A machine-learned model estimated all of the following values to approximate the stated functional; they are not calculations or measurements. Some random noise has been added.

For a layer of RuAl(110) on a substrate of HfO2(111) (baddeleyite structure) with 8.2e14 atoms/cm² of Al sandwiched between them (remark: this method failed a lab check: a work of adhesion's change between two substrates), the relaxed adhesion energy (work per area to split the interface, minimized over which surface keeps the impurity) at the surrogate r2SCAN+rVV10 level of theory is 1.92 J/m².
Density functional theory with surrogate r2SCAN puts the relaxed film-substrate work of separation for the Ga(010)/FeSi-type CoSi(001) stack with 1.50 ML of Cr between the layers (remark: not checked against measurements) at 3.5 J/m2.
In surrogate r2SCAN, the relaxed separation energy per unit area associated with TiN(001) on Mo-ended Mo3Si(110) (A15 structure) with B at 11.9 atoms per nm² trapped beneath the film (remark: not checked against measurements) is 1.5 J/m2.
System: Os(0001)/δ-MoN-type MoN(10-10) with B at 0.80 monolayer coverage between film and substrate (remark: not checked against measurements); functional: surrogate r2SCAN; relaxed work of separation (impurity left on the energetically preferred surface): 2.9 J/m2.
According to surrogate r2SCAN+rVV10, the interfacial work of separation for the Ta(110)/Fe2P-type Pd2Si(10-11) junction incorporating 3.5e14 atoms/cm² of N (remark: this method has passed no lab check, and failed one on pairs that react) equals 3.0 J/m².
